Estimates for ideal, clean interfaces

We ran ML-r2SCAN+rVV10 on the ZrB12(100)/TaSb2(20-1) interface and found that its work of separation is 1.79 J/m2.

We ran ML-r2SCAN+rVV10 on the TaN(10-10) [P-6m2]/YbIn(100) interface and found that its work of separation is 2.36 J/m2.

When the FeGa3(001)/CaTe(100) interface is calculated with ML-r2SCAN+rVV10, the work of separation is 0.64 J/m2.

We ran ML-r2SCAN+rVV10 on the Li(100)/Nb5Se4(100) interface and found that its work of separation is 1.11 J/m2.

When the LaZn(110)/YCuO2(10-10) interface is calculated with ML-r2SCAN+rVV10 (remark: this method failed a lab check: work of separation), the work of separation is 1.28 J/m2.

When Cr(110) on a W5Si3(101) substrate is calculated with ML-r2SCAN+rVV10 (remark: this method has passed no lab check, and failed one on pairs that react), the work of separation is 3.96 J/m2.

When the Nb3Si(100)/MgSc2S4(100) interface is calculated with ML-r2SCAN+rVV10 (remark: this method failed a lab check: work of separation), the work of separation is 1.96 J/m2.

When P63/mmc ScAl3C3(0001) on P-3m1 Ba5Nb4O15(0001) is calculated with ML-r2SCAN+rVV10, the work of separation is 1.82 J/m2.

We ran ML-r2SCAN+rVV10 on the Ti2O(10-10)/NaBr(100) interface (remark: this method failed a lab check: work of separation) and found that its work of separation is 0.7 J/m2.

When Pmmn CuTe(001) on C2/c Bi2Se3O10(110) is calculated with ML-r2SCAN+rVV10 (remark: this method failed a lab check: work of separation), the work of separation is 0.22 J/m2.

We ran ML-r2SCAN+rVV10 on the MgS(100)/PdSe2(001) interface and found that its work of separation is 0.31 J/m2.

We ran ML-r2SCAN+rVV10 on the OsAs2(010)/Mg2NF(101) interface and found that its work of separation is 0.96 J/m2.